formula; space group; theory; plasma frequency [eV]
Ti₂IrGa₃; P4/mmm, No. 123; ML-r2SCAN meta-GGA; 3.98
bcc Sb; -; ML-r2SCAN+rVV10; 9.91
ScYRuRh; F4̄3m, No. 216; ML-r2SCAN meta-GGA; 6.13
Ca₆YZn₂GaPt; Amm2, No. 38; ML-r2SCAN meta-GGA; 2.52
Au₅Al₄; Immm, No. 71; ML-r2SCAN meta-GGA; 5.84
La₄MgTe₃; P2/c, No. 13; ML-r2SCAN+rVV10; 1.95
In₂Sn₄Ge₆Au₉; Pmma, No. 51; ML-r2SCAN meta-GGA; 4.30
Ti₁₄C₁₃Bi; R3m, No. 160; ML-r2SCAN meta-GGA; 2.84
Ta₃MnCuNi₅Pt; P4mm, No. 99; ML-r2SCAN meta-GGA; 3.18
La₂Cu₃Ga; Fmmm, No. 69; ML-r2SCAN meta-GGA; 3.40
Nb₄C₃O₂; Cm, No. 8; ML-r2SCAN meta-GGA; 3.16
Zr₂RhZn; P4/mmm, No. 123; ML-r2SCAN meta-GGA; 4.20